crystal  space group  functional  sunlight absorbed by an opaque piece [%]
Al3MgY4  Pmmm, #47  ML-r2SCAN meta-GGA  43.2
Sn3Pd2Co2  C2/m, #12  ML-r2SCAN meta-GGA  43.0
Mn2NbGe  Fm-3m  ML-r2SCAN meta-GGA  46.5
Pt2AlCu3Ba3  P-62m, #189  ML-r2SCAN meta-GGA  46.7
In3AuSr3Ge2  P-62m, #189  ML-r2SCAN meta-GGA  42.4
Sc2NiCo  P4/mmm  ML-r2SCAN meta-GGA  46.3
Zn2Ru3Ni  P4/mmm, #123  ML-r2SCAN meta-GGA  31.5
Ga12TiMg3  P4/mmm, #123  ML-r2SCAN meta-GGA  19.2